Surrogate-model predictions

Compound; System; Functional; Remark; Result
m-hafnium oxide; Cu_{i}-Fe_{i} pair; estimated hybrid DFT (HSE06); shallow levels aren't counted; transition level ε(+/-) measured from the VBM 4.77 eV
4H-silicon carbide; Lu_{Si}-C_{i} pair; ML-estimated hybrid DFT (HSE06); -; complex binding energy (Fermi level at the conduction band minimum, positive if bound) 0.11 eV